Q: What does ML-r²SCAN+U+rVV10 give for Ti6SBr8Cl6O [P3, No. 143]?
A: The effective mass of electrons is 18.8 mₑ.